Surrogate-model predictions

Q: What does ML-estimated DFT-HSE06 give for the La_Al-Te_O associate in α-alumina?
A: The E_bind (> 0 is attractive) for neutral defects is 0.57 eV.

Q: What does ML-predicted DFT-HSE06 give for the N_O-N_O associate in o-hafnium oxide (Pca2₁, No. 29)?
A: The E_bind (> 0 is attractive) for neutral defects is 1.35 eV.

Task: estimate the estimated DFT-HSE06 result for the Ba_Ga-Cd_Ga associate in hexagonal gallium nitride (remark: shallow levels aren't counted).
Answer: E(0/−1) - E_VBM 0.99 eV

Task: estimate the ML-DFT-HSE06 result for the Cl_S-Naᵢ associate in molybdenite (molybdenum disulfide) (P6₃/mmc, No. 194).
Answer: E_bind (> 0 is attractive) for (Cl_S–Naᵢ)⁰ formed from Cl_S⁰ + Naᵢ⁺¹ + e⁻ 0.08 eV

Q: What does ML-DFT-HSE06 give for the C_Hf-La_Zr associate in ordered Hf₀.₅Zr₀.₅O₂ (Pc, No. 7) (ordered alloy) (remark: shallow levels aren't counted)?
A: The E(−1/−3) - E_VBM is 4.56 eV.

Task: estimate the ML-estimated DFT-HSE06 result for the Ag_Al-Si_Al associate in wurtzite aluminum nitride (remark: shallow levels aren't counted).
Answer: E(+1/0) - E_VBM 0.72 eV

Task: estimate the ML-DFT-r2SCAN result for vacancy-mediated P diffusion on the Ga sublattice in zinc-blende gallium antimonide (F4̄3m, No. 216) (q=-1).
Answer: migration barrier 1.91 eV

Q: What does estimated DFT-HSE06 give for Ge on Si's site next to Nb on Si's site in alpha-quartz SiO2 (P3221) (remark: shallow levels aren't counted)?
A: The E(0/−1) - E_VBM is 5.7 eV.